Approximate values from a learned model for known or invented materials

crystal & space group & case & theory & energy cost of swapping two nearby atoms [eV] \\
\hline
rhombohedral Fr$_{2}$Ta$_{4}$O$_{11}$ & #167 & pair of Fr_Ta and Ta_Fr antisite defects, charge: 0 & ML-r2SCAN meta-GGA & 6.59 \\
monoclinic RaIn$_{4}$Te$_{7}$ & #7 & pair of In_Te and Te_In antisite defects, charge: 0 & ML-r2SCAN meta-GGA & 2.30 \\
Ba3GeO & Pm-3m & Ba and Ge on each other's sites, charge: 0 & ML-r2SCAN+rVV10 & 5.98 \\
tetragonal YAg$_{2}$Si$_{2}$ & #139 & pair of Ag_Si and Si_Ag antisite defects, charge: 0 & ML-r2SCAN meta-GGA & 1.33 \\
orthorhombic calcium gallate & #63 & pair of Ca_Ga and Ga_Ca antisite defects, charge: 0 & ML-r2SCAN meta-GGA & 1.84 \\
monoclinic Zr$_{14}$Ti$_{4}$Ga$_{7}$MoC$_{12}$ & #8 & pair of Ga_Zr and Zr_Ga antisite defects, charge: 0 & ML-r2SCAN meta-GGA & 3.70 \\
orthorhombic Fe$_{21}$Co$_{3}$Si$_{7}$Ag & #51 & pair of Fe_Si and Si_Fe antisite defects, charge: 0 & ML-r2SCAN meta-GGA & -0.03 \\
In4GeAs2Te & I-42m & As and Te on each other's sites, charge: 0 & ML-r2SCAN+rVV10 & 0.02 \\
CaGa5PtRh5Au & P4/mmm & Au and Ca on each other's sites, charge: 0 & ML-r2SCAN meta-GGA & 2.18 \\
orthorhombic Zn$_{2}$GaPN$_{4}$ & #31 & pair of P_Ga and Ga_P antisite defects, charge: 0 & ML-r2SCAN meta-GGA & 2.18 \\
monoclinic Ga$_{2}$Ti$_{7}$O$_{6}$ & #12 & pair of Ga_Ti and Ti_Ga antisite defects, charge: 0 & ML-r2SCAN meta-GGA & 3.65 \\
cubic Ca$_{6}$PtO$_{8}$ & #225 & pair of Ca_Pt and Pt_Ca antisite defects, charge: 0 & ML-r2SCAN meta-GGA & 3.12 \\